# Values estimated by a neural network for materials that may not exist (not calculations)

## CaMgF4 (Cmc2_1, orthorhombic)
ML-r2SCAN results
electronic permittivity: 2.0

## V4Y9Ba2O22 (P-1, triclinic)
ML-r2SCAN+U+rVV10 and HSE06 results
electronic permittivity: 4.5

## C6H5ON2Cl (P2_1/c, monoclinic)
ML-r2SCAN+rVV10 and HSE06 results
electronic permittivity: 3.1

## Ca2B5O9Cl·H2O (P1, triclinic)
ML-HSE06 results
electronic permittivity: 2.7

## RbCN3 (P1)
ML-HSE06 results
electronic permittivity: 2.4

## TaNa3Se4 (Pnma, orthorhombic)
ML-r2SCAN results
electronic permittivity by r2SCAN: 4.5

## Hf4Ca3SrO12 (Pm, monoclinic)
ML-HSE06, on the structure from r2SCAN results
electronic permittivity in HSE06: 3.9

## DyAsO3 (P-1, triclinic)
ML-r2SCAN results
electronic permittivity: 4.0

## Al6La4O15 (Ima2, orthorhombic)
ML-HSE06 results
electronic permittivity: 3.4

## AlMoB2O6 (Pnn2, orthorhombic)
ML-HSE06 results
electronic permittivity: 3.5

## ZrScCoO5 (P2_1, monoclinic)
ML-r2SCAN+U and HSE06 results
electronic permittivity: 4.9

## SrCo2As2O8 (P-3, trigonal)
ML-r2SCAN+U and HSE06 results
electronic permittivity: 2.8

## Al3AgP2Se2 (P4/n, tetragonal)
ML-HSE06 results
electronic permittivity: 6.5

## TaHgO3 (Pnma, orthorhombic)
ML-r2SCAN results
electronic permittivity by r2SCAN: 6.4

## KBaNbO4 (Pnma)
ML-r2SCAN results
electronic permittivity by r2SCAN: 3.1

## Li2EuGeS4 (I-42m)
ML-r2SCAN results
electronic permittivity: 5.4